Source of all values: a machine-learned model estimating the named method's output, not calculations or measurements. Some random noise has been added.

For an extra Pt atom between lattice sites adjacent to substitutional F in silicon (remark: all defects neutral), estimated HSE06 gives the pair binding energy as 3.0 eV.
Estimated HSE06 predicts the defect-defect binding energy for a defect pair in zinc-blende ZnS with Mg occupying one Zn site next to Te occupying one S site (remark: all defects neutral) to be 0.8 eV.
Density functional theory with estimated HSE06 puts the neutral-state binding energy for substitutional Br on the Si site with Zr on the Si sublattice as its nearest neighbour in SiGe (F-43m) at 1.50 eV.
For a system consisting of Si2N2O with one Sn atom in place of a host N atom sitting right next to substitutional W on the N site (remark: all defects neutral), the estimated HSE06 binding energy is 1.71 eV.
When a film of Cr(110) on ZrN(110) (rock salt structure) with 2.3e14 Zr atoms per square centimetre at the interface (remark: this method has passed no lab check, and failed one on pairs that react) is treated with estimated r2SCAN+rVV10, the work of separation is 3.0 J/m2.
For reference, the estimated HSE06 complex binding energy (sum of the two neutral formation energies minus that of the neutral pair) for N on the Ge sublattice paired with one S atom in place of a host Ge atom at nearest-neighbour distance in Ge (Fd-3m) is about 2.35 eV.
